Machine-learning estimates (not simulated directly):

[ML-r²SCAN+rVV10] amorphous 65MgO·20ZrO2·15SiO2 (remark: a learned potential made the glass): mass per unit volume = 3.58 g/cm^3
[ML-r²SCAN+rVV10] a-Zr0.77Hf0.09Si0.07Al0.07O1.658N0.205 (remark: a learned potential made the glass): mass per unit volume = 5.60 g/cm^3
[ML-r²SCAN+rVV10] amorphous 77TeO2·15TiO2·8CaO (remark: a learned potential made the glass): mass per unit volume = 5.19 g/cm^3
[ML-r²SCAN+rVV10] amorphous Ni59B36Pt5 oxide (remark: a learned potential made the glass): mass per unit volume = 4.52 g/cm^3
[ML-r²SCAN+rVV10] amorphous 25.8In2O3·44ZnO·30.2GeO2 (remark: a learned potential made the glass): mass per unit volume = 5.90 g/cm^3
[ML-r²SCAN+rVV10] a-Zr0.42Hf0.39In0.19O1.457N0.298 (remark: a learned potential made the glass): mass per unit volume = 7.43 g/cm^3
[ML-r²SCAN+rVV10] amorphous Sn42Al39In19 oxide (remark: a learned potential made the glass): mass per unit volume = 5.59 g/cm^3
[ML-r2SCAN] a-Fe54Ni25Co12B9 (remark: a learned potential made the glass): mass per unit volume = 7.96 g/cm^3
[ML-r²SCAN+rVV10] amorphous Zr77Al13B10 oxide (remark: a learned potential made the glass): mass per unit volume = 5.02 g/cm^3
[ML-r2SCAN] amorphous N29Fe48B16C7 (remark: a learned potential made the glass): mass per unit volume = 5.96 g/cm^3
[ML-r²SCAN+rVV10] amorphous Ti70Nb23La7 oxide (remark: a learned potential made the glass): mass per unit volume = 4.35 g/cm^3
[ML-r²SCAN+rVV10] amorphous B68P16Al16 oxide (remark: a learned potential made the glass): mass per unit volume = 2.08 g/cm^3
[ML-r²SCAN+rVV10] amorphous P36La35Hf15Zr14 oxide (remark: a learned potential made the glass): mass per unit volume = 5.29 g/cm^3
[ML-r²SCAN+rVV10] amorphous Sb51Ge16Se29Te4 (remark: a learned potential made the glass): mass per unit volume = 5.58 g/cm^3
[ML-r²SCAN+rVV10] a-As4Sb5Te91 (remark: a learned potential made the glass): mass per unit volume = 5.77 g/cm^3
[ML-r²SCAN+rVV10] amorphous 58SiO2·42ZrO2 (remark: a learned potential made the glass): mass per unit volume = 3.47 g/cm^3
[ML-r²SCAN+rVV10] amorphous Ti57Si29Ba14 oxide (remark: a learned potential made the glass): mass per unit volume = 3.68 g/cm^3
[ML-r2SCAN] a-Ti70P17C13 (remark: a learned potential made the glass): mass per unit volume = 4.59 g/cm^3
[ML-r²SCAN+rVV10] amorphous Zn66W22Ga12 oxide (remark: a learned potential made the glass): mass per unit volume = 5.91 g/cm^3
[ML-r²SCAN+rVV10] a-Hf0.48Sr0.28P0.24O0.79N0.7 (remark: a learned potential made the glass): mass per unit volume = 6.57 g/cm^3
[ML-r²SCAN+rVV10] amorphous 66Ta2O5·22La2O3·12Al2O3 (remark: a learned potential made the glass): mass per unit volume = 7.10 g/cm^3
[ML-r²SCAN+rVV10] amorphous Nb oxynitride with 27% N (remark: a learned potential made the glass): mass per unit volume = 4.76 g/cm^3
[ML-r2SCAN] amorphous Fe46Zr39P15 (remark: a learned potential made the glass): mass per unit volume = 6.79 g/cm^3
[ML-r²SCAN+rVV10] amorphous Sb53Al24Zn17Hf6 oxide (remark: a learned potential made the glass): mass per unit volume = 5.71 g/cm^3
[ML-r²SCAN+rVV10] amorphous Y5Te45S50 (remark: a learned potential made the glass): mass per unit volume = 4.29 g/cm^3
[ML-r²SCAN+rVV10] amorphous 40SiO2·37MgO·23ZrO2 (remark: a learned potential made the glass): mass per unit volume = 3.43 g/cm^3
[ML-r2SCAN] a-Ni60Mg8Si32 (remark: a learned potential made the glass): mass per unit volume = 6.58 g/cm^3
[ML-r²SCAN+rVV10] amorphous 75.8GeO2·24.2In2O3 (remark: a learned potential made the glass): mass per unit volume = 5.30 g/cm^3
[ML-r²SCAN+rVV10] a-Zr0.8Al0.14Sc0.06O1.178N0.481 (remark: a learned potential made the glass): mass per unit volume = 5.22 g/cm^3
[ML-r²SCAN+rVV10] amorphous S95Mg5 oxide (remark: a learned potential made the glass): mass per unit volume = 2.87 g/cm^3
[ML-r²SCAN+rVV10] a-Ge19Te11Se70 (remark: a learned potential made the glass): mass per unit volume = 4.38 g/cm^3
[ML-r²SCAN+rVV10] a-P40Se60 (remark: a learned potential made the glass): mass per unit volume = 3.68 g/cm^3